Machine-learning estimates, not calculations

Compound; System; Functional; Remark; (1+/0) donor level below the conduction band [eV]
4H-SiC; defect pair of carbon-site antimony and silicon-site niobium; ML-estimated HSE06; shallow levels aren't counted; 1.11